In place of calculations or measurements, all entries below give a machine-learned model's estimate of what the named method would yield. Some random noise has been added.

For a system consisting of one Ta atom in an interstitial position held at a vacancy whose nearest neighbours include one Sb in Ge (remark: all defects neutral), the estimated HSE06 incremental interstitial binding energy is 2.48 eV.
The defect-defect binding energy obtained with estimated HSE06 for the first-neighbour pair formed by one Sn atom in place of a host Si atom and C on the Si sublattice in Si (Fd-3m) (remark: all defects neutral) is 0.6 eV.
In the estimated HSE06 description of the Au-on-Si substitution and substitutional Cd on the Ge site side by side in SiGe (F-43m) (remark: all defects neutral), the defect-defect binding energy is 1.2 eV.
The estimated HSE06 number for the defect-pair binding energy (all species neutral, positive for attraction) of an interstitial Zn atom immediately neighbouring the Li_Ge substitutional defect in Ge is 2.1 eV.
As for the first-neighbour pair formed by the Br-on-Si substitution and substitutional Ga on the Si site in SiGe (F-43m), the neutral-pair binding energy (positive when the pair is more stable than its separate neutral parts) with estimated HSE06 comes out at about 1.69 eV.
The estimated HSE06 number for the pair binding energy (neutral charge states, negative if unbound) of Mo substituting for Si in the first coordination shell of substitutional Zr in silicon is 2.2 eV.
